Estimated by a model fitted to DFT

| Formula | Method | Remark | Separation work [J/m²] |
|---|---|---|---|
| P21/m Ta2Se3(10-1) on P4/nmm BaHBr(001) | ML-predicted r2SCAN+rVV10 | this method failed a lab check: work of separation | 0.3 |
| tetragonal Ga2AsP(001) [zincblende (100)] deposited on spinel MgIn2S4(100) | ML-predicted r2SCAN+rVV10 | - | 0.94 |
| Fm-3m Ir2P(110) on Fm-3m ThO2(110) | ML-predicted r2SCAN+rVV10 | this method failed a lab check: work of separation | 1.77 |
| cubic InSb(110) deposited on cubic RuSi(100) | ML-predicted r2SCAN+rVV10 | - | 1.67 |
| cubic LiBr(100) deposited on orthorhombic Rh2O3(100) | ML-predicted r2SCAN+rVV10 | - | 1.59 |
| hexagonal Co(10-10) deposited on tetragonal Nb4N5(100) | ML-predicted r2SCAN+rVV10 | - | 2.55 |
| Pm-3m Cu3Au(110) on Fd-3m YNi2(100) | ML-predicted r2SCAN+rVV10 | - | 3.39 |
| CrB-type TaB(001) deposited on orthorhombic W2C(101) | ML-predicted r2SCAN+rVV10 | - | 5.34 |